Estimates, from a fitted model

# ML-estimated ε_0; ML-estimated melting point [K]; ML-estimated formation enthalpy [eV atom⁻¹]
K3BAs2 = 9, 870, -0.44
Na3Tb(VO4)2 = 10, 1400, -2.7
Ba4Y2Er6BeO17 = 18, 2200, -3.7
PbGeWO6 = 34, 1300, -1.9
Ba2YTaCe0.0147La0.0013O6.032 = 36, 2900, -3.5
CeTeS = 18, 1700, -1.8
potassium silver tungsten oxide (K0.6Ag1.4WO4) (Fd-3m) = 11, 1000, -1.6
lithium chromium fluoride (Li3CrF6) (P21/c) = 6.5, 1100, -3.1
EuP2H3O8 = 7.5, 960, -2.3
strontium lanthanum oxide (SrLa2O4) = 25, 2300, -3.5
C3GeS8 = 4.6, 430, 0.03
Bi2Se2.99O0.01 = 100, 970, -0.29
Ba2YbNb0.92Ta0.08Ce0.018O6.04 = 34, 2500, -3.5
aluminum gallium nickel oxide (AlGaNi2O5) = 10, 2000, -2.1
ErI3O12 = 10, 770, -0.75
lead platinum barium oxide (PbPt0.75Ba0.25O3) = 26, 1400, -1.2
Zr3HfO8 = 24, 2700, -3.8
Ba2AuCl2F5 = 6.7, 860, -2.7
EuGeTaO6 = 21, 1900, -2.9
lanthanum samarium oxide (LaSmO3) = 28, 2500, -3.8
lithium sodium cobalt oxide (Li0.69Na0.06CoO2) (R-3m) = 13, 1500, -1.6
barium calcium tantalum oxide (Ba2Ca3Ta4O15) = 36, 2000, -3.3
CaSi2(YO4)2 = 10, 2000, -3.6
indium(III) hydride = 11, 350, 0.33